Estimated by a model fitted to DFT

crystal  space group  case  functional  result
3C-silicon carbide  -  Ga substituting for C paired with B substituting for Si  ML-HSE06  Eb (B_Si′ + Ga_C^{•} → (B_Si–Ga_C)^{×}, positive if bound) 2.18 eV
HfO2 (hafnium oxide)  Pca21, no. 29  K interstitial paired with Al substituting for Hf  ML-HSE06  Eb (Al_Hf^{×} + K_i^{•} → (Al_Hf–K_i)^{•}, positive if bound) 0.65 eV